Estimates for ideal, clean interfaces

estimated r2SCAN+rVV10 run on YB12 (100) [Fm-3m] on top of NaCl (100) [Fm-3m] (remark: this method failed a lab check: work of separation) finished: work of separation = 0.44 J/m²
estimated r2SCAN+rVV10 run on Ag (111)/Al2SiO5 (101) interface (remark: this method failed a lab check: a work of adhesion's change between two substrates) finished: work of separation = 0.55 J/m²
estimated r2SCAN+rVV10 run on YAlO3 (001) [Pnma] on top of UO3 (110) [Pm-3m] finished: work of separation = 1.41 J/m²
estimated r2SCAN+rVV10 run on Fm-3m Yb(110) on P63/mcm Ti5Si3(10-11) finished: work of separation = 2.05 J/m²